GaV3N(010) (space group #63) by ML-DFT (r2SCAN) => E_surf 2.35 J m-2
Al3Ba on amorphous ZrO2 by ML-DFT (r2SCAN) (remark: a learned potential made the glass) => unrelaxed W_ad 1.78 J m-2
Ru4HfY3 (space group #166) by ML-DFT (r2SCAN) => enthalpy of formation -0.45 eV atom⁻¹
amorphous Ga21Ge9Se36Te34 by ML-DFT (r2SCAN) (remark: a learned potential made the glass) => static dielectric constant 17.1